Co$_2$K$_8$NO$_9$ (P$\bar{4}$m2); ML-r2SCAN+rVV10; predicted E$_g$: 0.72 eV